# A fitted model's guesses for possibly hypothetical materials

Calculations on melt-quenched amorphous Co-Mg (12 at.% Mg, balance Co) with ML-DFT (r2SCAN) (remark: a learned potential made the glass; the modulus is about 15% above a fully relaxed glass's) yield a Young's modulus of 134 GPa.

With ML-DFT (r2SCAN), we obtain for RhAgTi₂Dy₂N₁₀ (space group #51) (remark: 4f levels left out) a predicted bandgap of 0.00 eV.

With ML-DFT (r2SCAN), we obtain for Sn₄InIr₃Ba₂ (space group #115) a B0 of 87 GPa.

Calculations on AcBa₂RbF₈ (space group #119) (temp. 300 K) with ML-DFT (r2SCAN) yield a monoisotopic lattice thermal conductivity of 2.90 W/m·K.

Calculations on the (001) face of BeNaAs (space group #61) with ML-DFT (r2SCAN) yield a VBM depth below vacuum of 2.25 eV.

Calculations on monolayer WSSe (S side down) on Ir(100) with ML-r2SCAN+rVV10 yield a rigid work of separation of 1.65 J m⁻².

With ML-DFT (r2SCAN), we obtain for Ca₁₁As₆Pt₂O₃₂ (space group #176) a predicted bandgap of 2.32 eV.

With ML-DFT (r2SCAN), we obtain for Ni₁₂Co₁₀Ca₂H₁₅ (space group #6) an elastic shear modulus of 70 GPa.

With ML-r2SCAN+rVV10 with HSE06 band edges, we obtain for Fm-3m Li2Te(110) on Fd-3m Ge(110) a valence band step from Ge to Li₂Te of -1.74 eV.

With ML-r2SCAN+rVV10, we obtain for Pb₃PdTh₃Se₄S₈ (space group #2) a B0 of 40.3 GPa.

With an ML model of a dielectric-dependent hybrid+SOC, we obtain for the KSb₀.₅Nb₀.₅O₃/KTaO₃ heterojunction, coherently strained to (001)-oriented PbZr₀.₇₅Sn₀.₂₅O₃ (remark: this method failed a lab check) a valence band step from KTaO₃ to KNb₀.₅Sb₀.₅O₃ of -0.17 eV.

Calculations on the (112̄) face of Os₅Y (space group #12) with ML-DFT (r2SCAN) yield a surface energy of 2.26 J m⁻².